# A fitted model's guesses for possibly hypothetical materials (not first-principles results)

ML-r2SCAN+rVV10 run on a-P0.6Y0.18Zr0.18Bi0.04O2.19 (remark: a learned potential made the glass) finished: mass density = 3.66 g/cc